{"formula": "RhGa/O-terminated diamond(100)", "xc": "ML-r²SCAN with HSE06 band edges", "remark": "this method failed a lab check", "hole barrier [eV]": 1.97}
{"formula": "ScZn/silicon(111)", "xc": "ML-r²SCAN with HSE06 band edges", "remark": "this method failed a lab check", "hole barrier [eV]": 0.94}